Approximate values from a learned model for real and hypothetical materials (not calculations):

We ran ML-r2SCAN, quasi-harmonic to first order on Ti2MoAu (C2/m, #12) and found that its r2SCAN-calculated average linear thermal expansivity at T = 300 K is 9 ×10⁻⁶ K⁻¹.

We ran ML-r2SCAN+U on Na2Sr3Nb2Mo15O28 (P-1, #2) and found that its direction-averaged coefficient of linear thermal expansion (CLTE) at 300 K is 6 ×10⁻⁶ K⁻¹.